Properties predicted by machine learning for real and hypothetical materials (not simulated directly).

Task: estimate the ML-r²SCAN result for the (0001) facet of rhombohedral TlNaO2 in R-3c (from the bulk band edges).
Answer: VBM depth below vacuum 3.63 eV

Q: What does ML-r²SCAN give for the (1 0 0) facet of tetragonal TaIrGeO6 in P42nm (from the bulk band edges)?
A: The VBM depth below vacuum is 6.59 eV.